# A fitted model's guesses (not simulated directly)

Compound	Symmetry	Method	High-frequency dielectric constant ε∞
Sr(OCN)I	P2/c	ML-DFT-r2SCAN	3.09
SrLaAlGeO₆	P1	ML-DFT-r2SCAN	4.12